Estimated by a model fitted to DFT

| Formula | Theory | Remark | Separation work [J/m2] |
|---|---|---|---|
| FeAs$_{2}$(101) on CoCr$_{2}$O$_{4}$(110) | ML-predicted r²SCAN+rVV10 | - | 1.33 |
| MgAg(100) on Tb(10$\bar{1}$1) | ML-predicted r²SCAN+rVV10 | - | 2.33 |
| P63/mmc Ti(0001) on F-43m CdTe(110) | ML-predicted r²SCAN+rVV10 | this method failed a lab check: work of separation | 2 |
| TiB(101) on Pt$_{2}$Si$_{3}$(10$\bar{1}$0) | ML-predicted r²SCAN+rVV10 | - | 4.22 |
| PdHg(111) on SrTiO$_{3}$(100) | ML-predicted r²SCAN+rVV10 | this method failed a lab check: work of separation | 1.1 |
| ZrTe$_{3}$(10$\bar{1}$) on CdGeAs$_{2}$(100) | ML-predicted r²SCAN+rVV10 | this method failed a lab check: work of separation | 0.49 |
| Fm-3m Ca(110) on P6/mmm YB2(10-11) | ML-predicted r²SCAN+rVV10 | - | 1.69 |
| MgAl$_{2}$Se$_{4}$(0001) on RbCl(100) | ML-predicted r²SCAN+rVV10 | - | 0.19 |